Surrogate-model predictions for possibly hypothetical materials (not simulated directly):

[ML-HSE] Au1 Rh1 S2 (R-3m, no. 166), antisite Au on the Rh sublattice (Au_Rh) (remark: further charges may be stable): (+/0) charge transition level above the VBM = 0.13 eV